# Approximate values from a learned model for real and hypothetical materials

According to ML-DFT (r2SCAN), YbNi4P2 (P4_2/mnm, tetragonal) has a ΔH_f of -0.78 eV/atom.